{"formula": "La2AlSe", "sg": "Cmcm", "case": "neutral Al vacancy, Al-rich", "xc": "ML-r²SCAN", "E_f [eV]": 1.88}
{"formula": "amorphous Al43B29P28 oxynitride with 44% N", "xc": "ML-r²SCAN", "remark": "a learned potential made the glass", "εs": 7.12}
{"formula": "Hf6CuAu", "sg": "Pm-3, cubic", "xc": "ML-r²SCAN", "bulk modulus B0 [GPa]": 126}
{"formula": "tetragonal PtS(112) covered by rhombohedral KNdTe2(10-14)", "xc": "ML-r2SCAN+rVV10 with HSE06 band edges", "remark": "4f levels left out", "valence band step from PtS to KNdTe2 [eV]": 0.08}
{"formula": "(-1 1 1)-oriented InFeAgW2O8 surface", "sg": "P-1, triclinic", "xc": "ML-r²SCAN", "surface energy γ [J/m^2]": 0.42}
{"formula": "junction between β-Al1.25In0.25Ga0.5O3 and β-(AlxIn1−x)2O3 (x = 0.75), (010) orientation, at the in-plane lattice constant of β-Al0.75Ga1.25O3", "xc": "an ML model of a dielectric-dependent hybrid + spin-orbit coupling", "remark": "this method failed a lab check", "conduction band step from β-Al1.25In0.25Ga0.5O3 to β-Al1.5In0.5O3 [eV]": 0.03}
{"formula": "Ag2NiVS4", "sg": "P-42m, tetragonal", "xc": "ML-r²SCAN", "heat of formation [eV/atom]": -0.53}
{"formula": "Zn(0001) contact to monolayer ZrNCl", "xc": "ML-r2SCAN+rVV10 with HSE06 band edges", "remark": "this method failed a lab check", "electron injection barrier [eV]": 0.20}
{"formula": "a-SiO1.45Al0.36/4H-SiC gate stack", "xc": "ML-r2SCAN with hybrid band edges", "remark": "a learned potential made the glass; this method failed a lab check", "conduction band offset (CBO, barrier for electrons) [eV]": 2.28}
{"formula": "(3 2 1)-oriented A15 Cr3Ir surface", "xc": "ML-r²SCAN", "work function φ [eV]": 4.16}
{"formula": "amorphous Si33Ge16Te51", "xc": "ML-r2SCAN with HSE06's shift", "remark": "a learned potential made the glass; this method failed a lab check", "predicted optical gap E_opt from Tauc extrapolation [eV]": 0.91}
{"formula": "ScCoZn2", "sg": "Pnma", "xc": "ML-r²SCAN", "elastic shear modulus [GPa]": 39.9}